Estimates, from a fitted model

For each compound: ML-estimated fundamental gap [eV]; ML-estimated bulk modulus B [GPa]
Zn<sub>4</sub>SSe<sub>2</sub>Te, 2.45, 67
PrFe<sub>3</sub>GeO<sub>7</sub>, 2.06, 136
Fe<sub>2.992</sub>Ga<sub>0.16</sub>O<sub>3.84</sub>, 0.98, 170
CsHg2Cl5, 3.79, 15.0
CuYb(SbS<sub>3</sub>)<sub>2</sub>, 0.96, 44.2
N<sub>7</sub>Nb<sub>3</sub>Y<sub>2</sub>, 1.34, 221
Mg<sub>4.02</sub>GaSn<sub>0.98</sub>O<sub>7</sub>, 5.02, 152
V<sub>0.98</sub>Co<sub>0.02</sub>Ca<sub>2</sub>HO<sub>5</sub>, 3.13, 71